Estimates, from a fitted model

# ML-estimated characteristic Debye temperature [K]; ML-estimated bulk modulus [gigapascals]; ML-estimated ΔH_f [eV/atom]; ML-estimated point of fusion [K]
Re0.79W0.21C is 560, 422, -0.08, 2771
Pd0.22Rh0.78 is 438, 246, 0.02, 1967
P-4m2 Sm2SiBi3 is 189, 63, -0.74, 1361
K3AuO3 is 238, 34.6, -1.24, 982
CaGa5 is 284, 58, -0.30, 802
K2Zr3As3 is 263, 54, -0.95, 1801
Ba3Nb2O7 is 402, 135, -3.10, 1906
CeMn2 is 238, 68, -0.13, 1245